Rough figures, taken from calculations and perturbed at random.

Question: For migration of the B interstitial in ZnTe (F4̄3m, zinc-blende, charge state +1), what is the migration barrier for 3D diffusion in approximate DFT-r2SCAN? Answer: 1.0 eV.
Turning to migration of the Au interstitial in Si₂N₂O (Cmc2₁, orthorhombic, charge state -1), the approximate DFT-HSE06 migration barrier height along [0 0 1] amounts to about 0.75 eV.
With approximate DFT-HSE06, the migration barrier height along [0 0 1] for migration of the P interstitial in Si₂N₂O (Cmc2₁, orthorhombic, charge state -1) is 1.58 eV.
The short answer is that the approximate DFT-HSE06 Em in the (0 0 1) plane for migration of the Mo interstitial in WSe₂ (P6₃/mmc, bulk 2H, charge state +1, unpaired electrons: 5) is 0.94 eV.
Here the migration barrier for 3D diffusion for migration of the vanadium interstitial in SrTiO₃ (I4/mcm, tetragonal, charge state +5) is given by approximate DFT-HSE06 as 1.75 eV.
For migration of the As interstitial in Sc₂O₃ (Ia3̄, bixbyite, charge state +5) (remark: r2SCAN's barrier changed by -0.57 eV from the smaller supercell to the larger, so it may not be converged in the cell's size), the migration barrier for 3D diffusion expected from approximate DFT-r2SCAN is 1.60 eV.
In this work, the migration barrier for 3D diffusion for the F–vacancy pair moving on the O sublattice in ZrSiO₄ (I4₁/amd, zircon-type, charge state +3) (remark: The r2SCAN search in 324 sites also met a path whose top is at only about 2.3 eV) at the approximate DFT-r2SCAN level is 2.9 eV.
[approximate DFT-HSE06] The Em in the (0 0 1) plane for migration of the Ta interstitial in BeO (P6₃mc, wurtzite, charge state +5) (remark: r2SCAN's barrier changed by +0.32 eV from the smaller supercell to the larger, so it may not be converged in the cell's size; In r2SCAN another form that isn't compact lies up to 0.2 eV below the one that the barrier counts from) is about 1.8 eV.
With exchange and correlation described by approximate DFT-r2SCAN, the migration barrier height along [0 0 1] for migration of the Pt interstitial in TiO₂ (P4₂/mnm, rutile, charge state +2) is about 0.96 eV.
Going by approximate DFT-r2SCAN, the migration barrier height along [0 0 1] for migration of the K interstitial in GeO₂ (P3₁21, α-quartz, charge state +1) should be about 0.3 eV.
